crystal & space group & method & result \\
\hline
ZnInIO$_{6}$ & P312, #149 & ML-r2SCAN & hole effective mass 4.4 m_0 \\
Al5AsP4 & Cmc21 & ML-r2SCAN+rVV10 & hole effective mass 0.70 m_0 \\
BaCa$_{2}$(AsO$_{4}$)$_{2}$ & R$\bar{3}$, #148 & ML-r2SCAN & hole effective mass 6.4 m_0 \\
NaLi$_{2}$YAs$_{2}$ & P$\bar{3}$m1, #164 & ML-r2SCAN+rVV10 & hole effective mass 0.33 m_0 \\
Au$_{10}$H$_{6}$N$_{8}$ & P2$_{1}$/c, #14 & ML-r2SCAN+rVV10 & hole effective mass 0.72 m_0 \\
Ba$_{2}$Nb$_{4}$S$_{9}$O$_{3}$ & P$\bar{1}$, #2 & ML-r2SCAN+U & hole effective mass 2.47 m_0 \\
Ce(PO$_{4}$)Cl & Pcca, #54 & ML-r2SCAN & hole effective mass 2.23 m_0 \\
YGaSe$_{2}$ & Cm, #8 & ML-r2SCAN+rVV10 & hole effective mass 0.301 m_0 \\
Ag2ZnBe3B2Te8 & P-4 & ML-HSE06 with spin-orbit coupling where it matters, averaged at 300 K, over all directions & average hole effective mass (HSE06) 0.41 m_0 \\
Li$_{2}$Ba$_{2}$NpS$_{5}$ & C2/m, #12 & ML-r2SCAN+rVV10 & hole effective mass 3.4 m_0 \\
CsCaBrCl$_{2}$ & P4/mmm, #123 & ML-r2SCAN+rVV10 & hole effective mass 2.24 m_0 \\
K6Co2CuCl6F6 & R-3 & ML-HSE06 with spin-orbit coupling where it matters, averaged at 300 K, over all directions & average hole effective mass (HSE06) 11.6 m_0 \\
ScTaO$_{2}$(MoO$_{3}$)$_{2}$ & Cmce, #64 & ML-r2SCAN & hole effective mass 1.95 m_0 \\
C6H8Ag5N3O11S2 & C2/m & ML-r2SCAN+rVV10 & hole effective mass 3.4 m_0 \\
Rb$_{3}$Gd$_{2}$Pa$_{6}$CrSe$_{9}$S$_{12}$ & C2, #5 & ML-r2SCAN+rVV10 & hole effective mass 2.24 m_0 \\
Gd$_{4}$HfTi$_{3}$O$_{14}$ & Pmm2, #25 & ML-r2SCAN & hole effective mass 2.54 m_0 \\
MnCr$_{4}$GeBiO$_{11}$ & P$\bar{1}$, #2 & ML-r2SCAN+U & hole effective mass 7.7 m_0 \\
RbKGeO$_{3}$ & C2/m, #12 & ML-r2SCAN & hole effective mass 10.3 m_0 \\
Y$_{3}$(C$_{6}$N$_{9}$)(CN$_{2}$)$_{3}$ & C2/m, #12 & ML-r2SCAN+rVV10 & hole effective mass 1.69 m_0 \\
C30H40Cl2O2Cr2 & P-1 & ML-r2SCAN+rVV10 & hole effective mass 25.6 m_0 \\
NiP$_{2}$TeO$_{9}$ & Cc, #9 & ML-r2SCAN+U & hole effective mass 7.6 m_0 \\
Ba2OSe & Cmc21 & ML-r2SCAN+rVV10 & hole effective mass 1.42 m_0 \\
Ta$_{3}$Te$_{2}$SCl$_{9}$ & P2/c, #13 & ML-r2SCAN+rVV10 & hole effective mass 3.3 m_0 \\
Li$_{3}$Ni$_{2}$NbO$_{6}$ & P2, #3 & ML-r2SCAN+U+rVV10 & avg. m$_{h}$* 4.3 m_0 \\
Ho3AgSnS7 & P63 & ML-r2SCAN & hole effective mass 1.22 m_0 \\
Ra$_{3}$CdNb$_{2}$O$_{9}$ & P$\bar{3}$m1, #164 & ML-r2SCAN & hole effective mass 1.83 m_0 \\
Re$_{6}$GaAs$_{13}$ & R3m, #160 & ML-r2SCAN & hole effective mass 1.26 m_0 \\
Bi$_{4}$Sn$_{3}$O$_{12}$ & I$\bar{4}$3d, #220 & an ML model of a calculation of effective masses (r2SCAN on HSE06's structure, without spin-orbit coupling) & avg. m$_{h}$* 4.1 m_0 \\
BiAsTe3 & Pnma & ML-r2SCAN & hole effective mass 0.64 m_0 \\
TlCr(SeO$_{4}$)$_{2}$ & P1, #1 & ML-r2SCAN & hole effective mass 13.8 m_0 \\
Se3SN12O8F4 & P21 & ML-r2SCAN+rVV10 & hole effective mass 10.8 m_0 \\
La5Dy5Ag2Te16 & I-4 & ML-r2SCAN+rVV10 & hole effective mass 0.54 m_0 \\